Estimated by a model fitted to DFT

| formula | theory | work of separation W_sep [J m⁻²] |
|---|---|---|
| Hf₃AlN (001) (Cmcm) deposited on Pd (100) (Fm3̄m) | ML-estimated r²SCAN+rVV10 | 5.16 |